Estimated by a model fitted to DFT

Task: estimate the ML-estimated HSE06 result for a C_La-F_O pair in hexagonal La₂O₃ (P-3m1) (remark: shallow levels aren't counted).
Answer: (+2/-2) transition level above the valence band 3.91 eV

Q: What does ML-estimated HSE06 give for Nb on Hf's site next to interstitial Ni in monoclinic HfO2 (P21/c) (remark: shallow levels aren't counted)?
A: The (-2/-3) triple acceptor level above the valence band is 5.63 eV.

Q: What does ML-estimated r2SCAN give for interstitial nitrogen (Nᵢ) diffusion in β-Ga₂O₃ (C2/m) (charge state 0)?
A: The migration barrier is 1.09 eV.

Task: estimate the ML-HSE06 result for a P_Al-S_O pair in corundum (Al₂O₃) (remark: shallow levels aren't counted).
Answer: (-2/-4) transition level above the valence band 7.41 eV

Task: estimate the ML-predicted HSE06 result for a C_O-C_O pair in ZnO (remark: shallow levels aren't counted).
Answer: (0/-1) acceptor level above the valence band 2.46 eV

Q: What does ML-estimated HSE06 give for an Oᵢ-Oᵢ pair in AlN?
A: The binding energy (neutral pair from neutral constituents, energy released on pairing) is 0.89 eV.

Q: What does ML-estimated r2SCAN give for N migration by the interstitial mechanism in SiC (P63mc) (4H, charge -2)?
A: The migration barrier is 2.28 eV.

Q: What does surrogate HSE06 give for an Ag_Ga-Cl_N pair in GaN?
A: The binding energy (Ag_Ga[-2] + Cl_N[+2] -> (Ag_Ga–Cl_N)[0], energy released on pairing) is 2.59 eV.

Q: What does surrogate HSE06 give for a Re_Zr-Zn_Hf pair in ordered Hf₀.₅Zr₀.₅O₂ (Pc) (alloy with ordered site occupancy) (remark: shallow levels aren't counted)?
A: The (0/-1) acceptor level above the valence band is 3.19 eV.

Task: estimate the surrogate HSE06 result for a La_Zr-Sn_Zr pair in monoclinic ZrO₂.
Answer: binding energy (La_Zr[-1] + Sn_Zr[-2] -> (La_Zr–Sn_Zr)[-3], energy released on pairing) -0.17 eV

Task: estimate the estimated HSE06 result for a W_B-Crᵢ pair in h-BN (P6₃/mmc).
Answer: binding energy (W_B[+1] + Crᵢ[+1] -> (W_B–Crᵢ)[+2], energy released on pairing) 0.06 eV